Estimates from a network trained on simulations for materials that may not exist

We ran ML-DFT (r2SCAN) on Ga4BiP3 [P-43m] and found that its bulk modulus is 72 GPa.

We ran ML-hybrid DFT (HSE06) on Ca3S4 [I-43d, #220] and found that its predicted band gap is 2.56 eV.

When Sn4TeS3 [Pm-3m, #221] is calculated with ML-r2SCAN+rVV10, the plasma frequency is 1.32 eV.

We ran ML-DFT (r2SCAN) on NaAsS2 [R-3, #148] (at 300 K) and found that its isotopically pure lattice thermal conductivity is 1.22 W/(m K).

We ran ML-DFT (r2SCAN) on Mg12La7Al2 [Cmmm] and found that its predicted band gap is 0.00 eV.

We ran ML-r2SCAN+rVV10 on SrIn2N2 [P63/mmc, #194] and found that its mean lattice thermal conductivity with one isotope of each element at 300 K by the Boltzmann equation in r2SCAN is 15.3 W/(m K).

When LiY2AgSe2S2 [P-1, #2] is calculated with ML-HSE06+D3, the predicted band gap is 2.45 eV.

When Tm2CuGa4O10 [P21/c, #14] is calculated with ML-DFT (r2SCAN) (remark: without LO-TO splitting), the top optical phonon is 759 cm⁻¹.

We ran an ML model of the study of a defect (r2SCAN, against HSE06's band edges) on the point defect Lu_Mo in Sr3MoO6 [R-3, #148] (remark: further charges may be stable) and found that its defect's formation energy in mid-gap, under the growth that favours it is 2.89 eV.

When Cr on Al's site in LaAlO3 [R-3c] (in the growth that favours it most) is calculated with ML-r2SCAN with HSE06 band edges (remark: further charges may be stable), the formation energy with Fermi level in mid gap is 0.05 eV.

When SrLaCuTeS2 [Cmcm, #63] is calculated with ML-r2SCAN and r2SCAN+rVV10, the static permittivity is 13.0.

When Te vacancy in AuAlTe2 [P1] (in the growth that favours it most) is calculated with ML-r2SCAN+rVV10 with HSE06 band edges (remark: further charges may be stable), the formation energy with Fermi level in mid gap is 2.02 eV.

When amorphous Se-Te-Sb (27 at.% Te and 19 at.% Sb, balance Se) is calculated with ML-r2SCAN+rVV10 (remark: a learned potential made the glass), the Young's modulus is 18.5 GPa.

We ran ML-r2SCAN+U and HSE06 on CaZn3Ni8O12 [Aea2, #41] and found that its electronic permittivity is 4.74.

When MgZrBi2As2 [R32] is calculated with ML-DFT (r2SCAN), the predicted band gap is 0.00 eV.

When Ta2Nb2In3Pd3 [P-1, #2] is calculated with ML-DFT (r2SCAN), the predicted band gap is 0.00 eV.